Machine-learning estimates, not calculations

## monoclinic HfO2, I interstitial in the +1 charge state
ML-predicted r2SCAN results
migration enthalpy: 1.74 eV

## BeO (P63mc), +1 state of Nb on interstitial sites, wurtzite
ML-predicted HSE06 results
energy barrier for diffusion (excluding formation): 1.68 eV

## Y3Al5O12 (Ia-3d), migration of interstitial As, garnet, charge +1
surrogate r2SCAN results
migration barrier: 0.8 eV

## TiO2 (I41/amd), interstitial As diffusion, anatase, charge -1
ML-predicted r2SCAN results
activation energy for migration: 1.13 eV